Surrogate-model predictions

Calculations on C on N's site next to Zn on B's site in c-BN with estimated HSE06 yield a pair binding energy for C_N^+ + Zn_B^+ -> (C_N-Zn_B)^2+ (> 0 is attractive) of 1.48 eV.
With estimated HSE06, we obtain for the Zr-Na pair (Zr_Hf–Na_i) in monoclinic HfO2 (P2_1/c) a pair binding energy for Fermi energy at mid-gap (> 0 is attractive) of 0.04 eV.
With ML-estimated HSE06, we obtain for the Al-Te pair (Al_C–Te_Si) in 4H-SiC a pair binding energy for Al_C^- + Te_Si^0 -> (Al_C-Te_Si)^- (> 0 is attractive) of 0.81 eV.
Calculations on the Ba-Nb pair (Ba_Zn–Nb_Zn) in B4 ZnO with estimated HSE06 yield a pair binding energy for Fermi energy at mid-gap (> 0 is attractive) of 0.11 eV.
With ML-predicted HSE06, we obtain for Nb on Zn's site next to Ta on Ga's site in InGaZnO4 (P2/m) (an ordered alloy) a pair binding energy for Nb_Zn^+ + Ta_Ga^2+ -> (Nb_Zn-Ta_Ga)^3+ (> 0 is attractive) of -0.39 eV.
With ML-predicted HSE06, we obtain for the As-Sn pair (As_In–Sn_In) in ZB InP a pair binding energy for As_In^+ + Sn_In^+ -> (As_In-Sn_In)^2+ (> 0 is attractive) of -0.23 eV.
Calculations on the In-Mg pair (In_Al–Mg_Al) in w-AlN with ML-estimated HSE06 yield a pair binding energy for Fermi energy at mid-gap (> 0 is attractive) of -0.05 eV.
Calculations on the Ag-Se pair (Ag_Si–Se_O) in α-quartz SiO2 with estimated HSE06 yield a pair binding energy for neutral defects (> 0 is attractive) of 4.4 eV.
With ML-HSE06, we obtain for the Zn-vacancy pair (Zn_Ge–V_O) in α-quartz GeO2 a pair binding energy for Zn_Ge^2- + V_O^2+ -> (Zn_Ge-V_O)^0 (> 0 is attractive) of 3.76 eV.
Calculations on interstitial K next to interstitial N in HfZrO4 (Pc) (an ordered alloy) with surrogate HSE06 yield a pair binding energy for Fermi level at the host's own trapped hole's level (> 0 is attractive) of -1 eV.
With ML-predicted HSE06, we obtain for the In-Lu pair (In_Ga–Lu_Ga) in monoclinic Ga2O3 a pair binding energy for In_Ga^0 + Lu_Ga^0 -> (In_Ga-Lu_Ga)^0 (> 0 is attractive) of -0.02 eV.
Calculations on the Be-Be pair (Be_i–Be_i) in tetragonal rutile SnO2 with ML-predicted HSE06 yield a pair binding energy for neutral defects (> 0 is attractive) of -0.43 eV.